Machine-learning estimates:

With ML-r2SCAN, we obtain for AgTl2F4 (space group Cmce) a hole effective mass of 2.17 m_e.

With ML-r²SCAN+rVV10, we obtain for an Au(100) contact to 1L-SnSe an energy per unit area to separate the interface into unrelaxed slabs of 1.02 J/m².

With ML-HSE06, we obtain for the (100) surface of Sc2Ga2Bi2O9 (space group Pbam) (from the bulk band edges) a valence band maximum below the vacuum level of 5.59 eV.

Calculations on the (110) surface of PbTe3 (space group P4/nmm) with ML-r²SCAN+rVV10 yield a surface energy per unit area of 0.28 J/m².

Calculations on a P-on-Al antisite (PAl) in AlGaP2 (space group P-4m2) with ML-HSE06 (remark: further charges may be stable) yield a (1+/0) charge transition level above the VBM of 1.47 eV.

Calculations on the (010) surface of Hf2SbAs3F (space group Pm) with ML-PBEsol yield a surface energy per unit area of 0.62 J/m².

With ML-HSE06+SOC, we obtain for Al0.8125Ga0.1875P/In0.3125Al0.6875P on Si0.21875Ge0.78125(110) (remark: this method failed a lab check) a conduction band discontinuity ΔEc (positive if higher in In0.3125Al0.6875P) of 0.11 eV.

With ML-r²SCAN+rVV10, we obtain for Zn4K21Cs3Te16 (space group P6_3mc) a G of 8.7 GPa.

Calculations on the (110) surface of Ga3Mg5B2 (space group P4/mbm) with ML-r2SCAN yield a r2SCAN Ead(CO) of -1.03 eV.

Calculations on the La–Rh exchange defect in IrRhLa2 (space group P2_1/m) (charge: 0) with ML-r2SCAN yield an energy cost of swapping two nearby atoms of 3.36 eV.

Calculations on the BiGaO3/NaSbO3 interface grown on SrZr0.5Ti0.5O3(001) with an ML model of a dielectric-dependent hybrid+SOC (remark: this method failed a lab check) yield a valence band discontinuity ΔEv (positive if higher in BiGaO3) of 1.36 eV.

Calculations on SnAl3MgP5 (space group P1) with ML-r2SCAN yield a G of 41.5 GPa.

With ML-r2SCAN, we obtain for Au16Pt6InZn3Y2Sr3 (space group I4/mmm) an estimated energy band gap of 0.00 eV.

Calculations on the amorphous SiO2/HfO2 interface modified by an oxide layer of 50 at.% Ac and 50 at.% Ho on a cation basis with ML-r2SCAN (remark: a learned potential made the glass; this method failed a lab check; the HfO2 is largely crystalline) yield a ΔVT of -0.476 V.

Calculations on the Os(0001)/Ti-terminated Ti2GaC(0001) interface with ML-r²SCAN+rVV10 (remark: this method failed a lab check) yield an interfacial work of separation of 6.08 J/m².

With ML-r²SCAN+rVV10, we obtain for non-crystalline Se0.71Si0.15As0.1Ge0.04 (remark: a learned potential made the glass) a density ρ of 3.80 g/cc.

Calculations on Al2CaSi6O16 (space group R3) (temp. 300 K) with ML-r2SCAN yield a kL (no isotope scattering) of 3.9 W/(m·K).

Calculations on a NiSb2/GaN(10-10) Schottky contact with ML-r2SCAN yield an areal energy density of the interface of 1.67 J/m².

With an ML model of a learned potential, we obtain for non-crystalline Al0.57Ge0.31Sr0.06Y0.06O1.63 a density ρ of 3.47 g/cc.

With ML-r2SCAN, we obtain for LaPb3 on InP(110) an areal energy density of the interface of 0.01 J/m².

With ML-r²SCAN+rVV10 with HSE06 band edges, we obtain for Pnma SrRuO3(100) on F-43m InP(111)A, fit 4 (remark: this method failed a lab check) an electron injection barrier of 0.68 eV.

With ML-r2SCAN, we obtain for Ga7YN8 (space group F-43m) an estimated energy band gap of 1.84 eV.

With an ML model of a learned potential, we obtain for amorphous Al45Sb39Ti16 oxide a density ρ of 3.98 g/cc.

With ML-r²SCAN+rVV10 with HSE06 band edges, we obtain for the Ta(110)/NaTaO3(001) interface an electron injection barrier of 0.04 eV.

With an ML model of the study of a defect (r²SCAN+rVV10, against HSE06's band edges), we obtain for a H interstitial defect (H_i) in Be3Ge2SiAs6 (space group Pna2_1) (remark: further charges may be stable) a mid-gap defect formation energy in the most favourable chemical-potential limit of 1.99 eV.

Calculations on F at the Se position (FSe) in Bi2Se3 (space group C2/c) (in the growth regime where the defect forms most readily) with ML-r²SCAN+rVV10 with HSE06 band edges (remark: further charges may be stable) yield a formation energy for EF in the middle of the band gap of 0.29 eV.

With ML-r²SCAN+rVV10 with HSE06 band edges, we obtain for monolayer α-In2Se3 (octahedral In down) on Al(111) (remark: this method failed a lab check) an electron injection barrier of -0.44 eV.

With ML-r2SCAN, we obtain for non-crystalline S0.92Ge0.05Si0.03 (remark: a learned potential made the glass) an εs of 4.69.

Calculations on CrGeAsO (space group Pmc21) with ML-r2SCAN yield an incompressibility of 59 GPa.

With ML-r2SCAN, we obtain for the largely disordered TiHf–Al2O3 interface (remark: a learned potential made the glass) a work per unit area to separate the interface without relaxation of 4.42 J/m².

With ML-r²SCAN+rVV10 with HSE06 band edges, we obtain for a Fm-3m HfC(100) contact to Cmce P(010) (remark: this method failed a lab check) an electron injection barrier of 0.14 eV.

With ML-HSE06, we obtain for the (001) surface of GaTmO3 (space group Pnma) (from the bulk band edges) (remark: 4f levels left out) a valence band maximum below the vacuum level of 7.02 eV.